Neural-network predictions for real and hypothetical materials (not simulated directly):

Compound & Symmetry & Theory & Remark & Result \\
\hline
P63/mmc RhTe(10-10) on P6422 TaSi2(10-10) & - & ML-r2SCAN+rVV10 & this method failed a lab check & interfacial work of separation 2.36 J/m^2 \\
TaSmN₂ (110) surface & Pnma & ML-r2SCAN & - & work function 3.12 eV \\
interface between Pd₃In and amorphous Al₂O₃ & - & ML-r2SCAN & a learned potential made the glass; this method failed a lab check & Φm,eff 4.70 eV \\
amorphous SiO2/HfO2 with an oxide layer of 50% Be and 50% Sr, at 10.9×10¹⁴ cations/cm² & - & ML-r2SCAN & a learned potential made the glass; this method failed a lab check; the HfO2 is largely crystalline & threshold voltage shift -0.661 V \\